SiO2/HfO2 (amorphous, dipole layer: P oxide) by ML-r2SCAN (remark: a learned potential made the glass; this method failed a lab check; the HfO2 is largely crystalline) -> Vth shift -0.48 V
NaYC3 (space group F-43m) by ML-PBEsol -> E_f 0.0 eV atom⁻¹
triclinic O25Re2Si4V4 (space group P-1, triclinic), Re on the Si site (Re_Si), at the defect's most favorable μ limit by ML-r2SCAN with HSE06 band edges (remark: further charges may be stable) -> E_form (EF at midgap) 0.7 eV
Ga0.7La0.3O1.29N0.14/4H-SiC gate stack by ML-r2SCAN with hybrid band edges (remark: a learned potential made the glass; this method failed a lab check) -> conduction band discontinuity (Ga0.7La0.3O1.29N0.14 relative to 4H-SiC) -0.3 eV
Al7BN8 (space group Cm), Be on B's site by ML-r2SCAN with HSE06 band edges (remark: further charges may be stable) -> (0/1−) level relative to the valence band maximum 1.0 eV
BaZnF4(010)/ZrMo2O8(001) by ML-r2SCAN+rVV10 (remark: this method failed a lab check) -> ideal work of separation 0.7 J m-2
β-(AlxGa1−x)2O3 (x = 0.375)/β-(InxGa1−x)2O3 (x = 0.125) heterostructure, coherently strained to (−201)-oriented β-Al0.25Ga1.75O3 by an ML model of a dielectric-dependent hybrid with spin–orbit coupling (remark: this method failed a lab check) -> VBO (β-Al0.75Ga1.25O3 − β-In0.25Ga1.75O3) -0.3 eV
monoclinic Hf3O8Sn (space group P2, monoclinic), Al dopant on a Hf site (Al_Hf) by ML-r2SCAN with HSE06 band edges (remark: further charges may be stable) -> (0/1−) level relative to the valence band maximum 1.4 eV
Mn3N (space group C2221), (021) surface by ML-r2SCAN -> vacuum work function 3.7 eV
CaZrN2 (space group R-3m) by ML-r2SCAN -> static k value 80
tetragonal zinc cyanamide (space group I-42d, tetragonal), Li dopant on a Zn site (Li_Zn) by ML-DD-RSH-CAM (remark: further charges may be stable) -> (0/1−) level relative to the valence band maximum 1.6 eV
amorphous SiO2-Al2O3-In2O3 (molar ratio 91.9:4.9:3.2) by ML-r2SCAN (remark: a learned potential made the glass) -> low-frequency dielectric constant 4.4
MgCoAs2O7 (space group C2) by ML-r2SCAN+U -> predicted VBM–CBM gap 3.2 eV
ScHf5N3 (space group C2/m), neutral N vacancy, N-rich by ML-PBEsol -> energy of formation 4.2 eV
monoclinic As2Ba2O5 (space group P2_1/c, monoclinic) by ML-r2SCAN -> mh* 3.2 m0
orthorhombic AlGa4Lu3Te16Zn4 (space group Pca2_1, orthorhombic), T = 300 K by ML-r2SCAN -> lattice thermal conductivity without isotope scattering 1.3 W/m-K